Machine-learning estimates, not calculations

Ce(001)/MgTiO3(10−14) (ilmenite structure) interface
functional: ML-estimated r²SCAN+rVV10
remark: this method failed a lab check: a work of adhesion's change between two substrates
work of separation: 1.7 J/m²

Imma BaAg2(011) on P6/mmm ZrB2(10-11)
functional: ML-estimated r²SCAN+rVV10
work of separation: 1.8 J/m²

In(110)/YbSi2(11-20)
functional: ML-estimated r²SCAN+rVV10
work of separation: 1.1 J/m²

TaS2(0001)/HfC(100)
functional: ML-estimated r²SCAN+rVV10
work of separation: 1 J/m²

NiSb(10-10)/RbLaS2(10-14)
functional: ML-estimated r²SCAN+rVV10
remark: this method failed a lab check: work of separation
work of separation: 0.4 J/m²

Bi2Ir2O7(111)/NdCuS2(001)
functional: ML-estimated r²SCAN+rVV10
remark: this method failed a lab check: work of separation
work of separation: 1.6 J/m²

La(111)/BaO(110) (rock salt structure) interface
functional: ML-estimated r²SCAN+rVV10
remark: this method failed a lab check: a work of adhesion's change between two substrates
work of separation: 1.5 J/m²

Pnma Ir2Si(001) on Fd-3m SrPd2(100)
functional: ML-estimated r²SCAN+rVV10
work of separation: 2.8 J/m²

Mo2B(211)/Nb5Te4(110)
functional: ML-estimated r²SCAN+rVV10
work of separation: 2.1 J/m²

P63/mcm Sc5Ge3(10-10) on Cmcm YSi(111)
functional: ML-estimated r²SCAN+rVV10
work of separation: 2.4 J/m²

P6/mmm HfB2(10-11) on P-62m Pd2Ge(11-21)
functional: ML-estimated r²SCAN+rVV10
work of separation: 2.9 J/m²

Ag(111)/ZrMo2O8(20-1)
functional: ML-estimated r²SCAN+rVV10
remark: this method failed a lab check: work of separation
work of separation: 0.6 J/m²

Cr3C2(001)/Cu2CdSnTe4(001)
functional: ML-estimated r²SCAN+rVV10
remark: this method failed a lab check: work of separation
work of separation: 2.1 J/m²

Tl(0001) on TiSi-ended Ti5Si3(0001) (Mn5Si3 structure)
functional: ML-estimated r²SCAN+rVV10
remark: this method has passed no lab check, and failed one on pairs that react
work of separation: 1.4 J/m²

Pt(111)/In6WO12(0001)
functional: ML-estimated r²SCAN+rVV10
remark: this method failed a lab check: work of separation
work of separation: 1.2 J/m²

P6322 Ni3N(0001) on I4/mmm NbGa3(001)
functional: ML-estimated r²SCAN+rVV10
work of separation: 3.9 J/m²

Cr3C(010)/MgAg(111)
functional: ML-estimated r²SCAN+rVV10
work of separation: 3.2 J/m²

ScPd3(100)/MgBr2(0001)
functional: ML-estimated r²SCAN+rVV10
remark: this method failed a lab check: work of separation
work of separation: 0.4 J/m²

I-4 Zr3Te(110) on Fm-3m GeTe(100)
functional: ML-estimated r²SCAN+rVV10
remark: this method failed a lab check: work of separation
work of separation: 3.1 J/m²

V3Ge(111)/MgBe2N2(0001)
functional: ML-estimated r²SCAN+rVV10
remark: this method failed a lab check: work of separation
work of separation: 1.8 J/m²

Fd-3m LaPt2(110) on Cmcm LaRh(010)
functional: ML-estimated r²SCAN+rVV10
work of separation: 2.5 J/m²

Y2Ti2O7(110)/SrF2(110)
functional: ML-estimated r²SCAN+rVV10
work of separation: 0.8 J/m²

FeCo(110)/CuGaO2(01-12)
functional: ML-estimated r²SCAN+rVV10
remark: this method failed a lab check: work of separation
work of separation: 1.8 J/m²

TlF3(010)/MnF2(101)
functional: ML-estimated r²SCAN+rVV10
work of separation: 1.1 J/m²